# Learned estimates of DFT results for known or invented materials (not calculations)

We ran ML-r2SCAN+U on tetragonal hafnium copper oxide Hf7Cu2O16 in I4/mmm and found that its estimated least direct gap is 1.57 eV.

We ran ML-r²SCAN on monoclinic Li2 O6 Te1 Ti1 in P2_1/c and found that its vibrational free energy (1000 K) is -179 meV/atom.